Estimated by a model fitted to DFT

[surrogate hybrid DFT (HSE06)] α-Al2O3, Nb–P defect pair (Nb_Al–P_Al): binding energy E_b for Nb_Al^0 + P_Al^2- -> (Nb_Al-P_Al)^2- (energy released on pairing) = 1.66 eV
[ML-predicted hybrid DFT (HSE06)] 4H-SiC (space group P6_3mc, No. 186), Al–Co defect pair (Al_C–Co_i): binding energy E_b for neutral pair from neutral constituents (energy released on pairing) = 2.28 eV
[surrogate hybrid DFT (HSE06)] Si, Ge–Li defect pair (Ge_Si–Li_Si) (remark: shallow levels aren't counted): donor ionization energy (+/0) = 1.03 eV
[ML-estimated hybrid DFT (HSE06)] 2H-WSe2 (space group P6_3/mmc, No. 194), Cu–Cu defect pair (Cu_i–Cu_i) (remark: shallow levels aren't counted): charge-state transition level (2+/+) under the CBM = 0.59 eV